# A fitted model's guesses for real and hypothetical materials

We ran ML-r2SCAN meta-GGA on a film of TaIr on InGaP2(001) and found that its interface energy is 0.84 J/m^2.

We ran ML-r²SCAN+rVV10 on Im-3m Li(100) on Pm-3m ScRh3(100) (remark: this method failed a lab check) and found that its work of separation (WoS) is 3.03 J/m^2.

We ran ML-r2SCAN meta-GGA on Al2Te4O11 in C2/c and found that its static relative permittivity is 17.2.

When bilayer FeI2 is calculated with ML-r²SCAN+rVV10 (remark: this method failed a lab check), the reversible work of separation per unit interface area is 0.216 J/m^2.

When a-As24S76 is calculated with an ML model of a learned potential, the density ρ is 2.56 g/cm^3.

When the (107) surface of RuIr3 in I4/mmm is calculated with ML-r2SCAN meta-GGA, the surface energy γ is 2.95 J/m^2.

We ran ML-r²SCAN+rVV10 on bilayer SbAsO4 (remark: this method failed a lab check) and found that its reversible work of separation per unit interface area is 0.436 J/m^2.

When In4Mg2Pt3 in C2/m is calculated with ML-r2SCAN meta-GGA, the shear modulus is 36.2 GPa.

We ran an ML model of the study of adsorption in HSE06 (starting from r²SCAN's structures) on the (211) surface of Cu3Cd2Si in P4132 and found that its HSE06 adsorption energy of F is -0.87 eV.

We ran ML-r²SCAN+rVV10 on RuSe2Br12 in C2/m and found that its shear modulus is 6.2 GPa.

We ran ML-HSE06 + spin-orbit coupling on CdS0.4375Se0.5625/Cd0.9375Mg0.0625S0.0625Se0.9375 on InP(001) (remark: this method failed a lab check) and found that its VBO (CdS0.4375Se0.5625 relative to Cd0.9375Mg0.0625S0.0625Se0.9375) is -0.17 eV.

We ran ML-HSE06 + spin-orbit coupling on the InAlP (75% In)/Al0.375Ga0.625As0.3125P0.6875 heterojunction (substrate: InP(001)) (remark: this method failed a lab check) and found that its CBO (Al0.375Ga0.625As0.3125P0.6875 relative to In0.75Al0.25P) is -0.14 eV.

When Na5P2C3O7F13 in P21/c is calculated with ML-r2SCAN meta-GGA, the r2SCAN-calculated ε_inf is 1.92.

We ran ML-r²SCAN+rVV10 with HSE06 band edges on ScAs(100) (Fm-3m) on a BeO(11-20) (P63mc) substrate (remark: this method failed a lab check) and found that its ΦBn is 4.90 eV.

We ran ML-DFT (PBEsol) on the (110) facet of mullite-type Ga4Bi2O9 and found that its valence band maximum below the vacuum level is 6.09 eV.

When amorphous Ta64In21Ca15 oxide is calculated with ML-r²SCAN with HSE06's shift (remark: a learned potential made the glass; this method failed a lab check), the estimated optical band gap Eg from the Tauc plot is 4.68 eV.